formula, space group, system, theory, remark, result
Hg4BeSe5, I-4m2, vacancy on the Se sublattice (V_{Se}), ML-r²SCAN with HSE06 band edges, further charges may be stable, (0/-) thermodynamic transition level above the valence band edge 0.67 eV
Li dissolved in Pd at 900 K, -, -, ML-r2SCAN, -, GB segregation free energy 0.00 eV
WMoSe4, P-6m2, W-site Ti (Ti_{W}), ML-HSE06, further charges may be stable, (+/0) thermodynamic transition level above the valence band edge 0.04 eV
Pd3Ir, I4/mmm, -, ML-r2SCAN, -, shear elastic modulus 78 GPa
β-Ga1.5In0.5O3/β-Al0.25In0.25Ga1.5O3 (substrate: β-Al0.25Ga1.75O3(010)), -, -, an ML model of a dielectric-dependent hybrid with spin–orbit coupling, this method failed a lab check, VBO (β-In0.5Ga1.5O3 − β-Al0.25In0.25Ga1.5O3) 0.04 eV
K2MnCl6, P4/mnc, Cl vacancy, ML-HSE06, further charges may be stable, (+/0) thermodynamic transition level above the valence band edge 1.17 eV
K4Ti4OI12, Cm, -, ML-HSE06, -, high-frequency dielectric constant 4.10
La3Zn6Si2BS10O6, Cm, -, ML-r2SCAN, -, electron band mass 0.77 m0
Na2CaHfSN2O8, P-1, -, ML-r2SCAN, -, electron band mass 5.0 m0
Sr2WMoO8, P-1, -, ML-r2SCAN, -, shear elastic modulus 28.0 GPa
Ta4Cr2NiHgGeO17, R3, -, ML-r2SCAN, -, low-frequency dielectric constant 26.7
amorphous SiO2/HfO2 interface modified by an oxide layer of 75 at.% Pa and 25 at.% Ta on a cation basis, -, -, ML-r2SCAN, a learned potential made the glass; this method failed a lab check; the HfO2 is largely crystalline, ΔV_T -0.207 V